BaSnO3/LaScO3, pseudomorphic on NdScO3(001); an ML model of a dielectric-dependent hybrid + spin-orbit coupling (remark: this method failed a lab check); conduction band step from BaSnO3 to LaScO3: 3.29 eV
a-(Zr0.74Ti0.26)O2; ML-r2SCAN+rVV10 (remark: a learned potential made the glass); density (d): 5.15 g/cc
Ca2GePbN4 in I-4; ML-r²SCAN (remark: without LO-TO splitting); highest phonon wavenumber at q = 0 (without LO–TO splitting): 704 cm-1
In0.625Ga0.375As0.1875P0.8125/In0.1875Al0.75Ga0.0625As, pseudomorphic on GaAs(001); ML-HSE06 + spin-orbit coupling (remark: this method failed a lab check); conduction band step from In0.625Ga0.375As0.1875P0.8125 to In0.1875Al0.75Ga0.0625As: 0.28 eV
Ga3LaO10SbTi in Pna2_1, Ti self-interstitial; ML-r2SCAN with HSE06 band edges (remark: further charges may be stable); (+1/0) defect level above the top of the valence band: 2.01 eV
Pt3Os on amorphous HfO2; ML-r²SCAN (remark: a learned potential made the glass); unrelaxed interfacial separation energy per unit area: 1.60 J/m2
C7H6O4N3S2Cl (011) in P1; ML-r²SCAN; VBM depth below vacuum: 6.47 eV
bismuth triiodide in P-31m, H in an interstitial position, under the most favorable growth conditions for the defect; ML-r2SCAN+rVV10 with HSE06 band edges (remark: further charges may be stable); defect formation energy with EF halfway between the VBM and CBM: 1.75 eV